Properties predicted by machine learning (not first-principles results)

At the ML-r²SCAN level, BaAg2ZrF8 in P2/m, no. 10 shows an electron band mass of 0.66 m_0.
At the ML-r2SCAN+rVV10 level, cubic NbC(100) on a CrMn(100) (P4/mmm) substrate (remark: this method failed a lab check) shows a separation work of 3.33 J/m2.
According to ML-r2SCAN+U+rVV10, KTiBr3 in P-1, no. 2 (remark: without LO-TO splitting) has an ω_max(Γ) of 243 cm⁻¹.
According to ML-r²SCAN, a Co3Au/a-ZrO2 gate stack (remark: a learned potential made the glass) has a W_sep (unrelaxed) of 1.06 J/m2.
According to ML-r2SCANh, Al8SbAs7 in F-43m, no. 216 (remark: without LO-TO splitting) has an ω_max(Γ) of 395 cm⁻¹.
According to ML-r²SCAN, the (110) face of MgHf2O5 in Cmcm, no. 63 has an ionization potential (IP) of 6.77 eV.
At the ML-r2SCAN+rVV10 level, cubic Ho2O3(100) on a cubic MgTe2(100) substrate (remark: this method failed a lab check) shows a separation work of 1.12 J/m2.
At the ML-r2SCAN, averaged at 300 K, over all directions level, Zn16Nb7SbN24 in Pm, no. 6 shows a mean hole effective mass m_h* of 2.19 m_0.
According to ML-r²SCAN, Ca2PtIn6 in P-3m1, no. 164 has a ΔE_f of -0.49 eV atom⁻¹.
According to an ML model of a learned potential, a-Si-Mg-Ti-O-N (cation ratio Si:Mg:Ti = 64:32:4, N/(N+O) = 0.34) has a density ρ of 2.75 g/cc.
At the ML-HSE level, LaAgTa2O7 in R-3, no. 148 shows an ion-clamped dielectric constant of 4.52.
At the ML-r2SCAN with HSE06 band edges level, ScCo/BP(110) (remark: this method failed a lab check) shows an n-type Schottky barrier of 1.14 eV.
According to ML-HSE06 + SOC, In0.3125Ga0.6875As/Al0.625Ga0.375As0.875P0.125 on GaAs0.8125Sb0.1875(001) (remark: this method failed a lab check) has a conduction-band edge of Al0.625Ga0.375As0.875P0.125 above that of In0.3125Ga0.6875As of 0.58 eV.
At the ML-r²SCAN level, amorphous Zr45Ti31Ni24 (remark: a learned potential made the glass; the modulus is about 15% above a fully relaxed glass's) shows an E of 76 GPa.
At the ML-r2SCAN+rVV10 with HSE06 band edges level, P4/nmm LaOF(001) on R3m MoS2(0001) shows a valence-band edge of LaOF above that of MoS2 of -1.09 eV.
According to ML-r2SCAN+rVV10 with HSE06 band edges, a V_Se center in BaPdSe2 in Cmcm, no. 63 (remark: further charges may be stable) has an ε(+1/0) − E_v of 0.52 eV.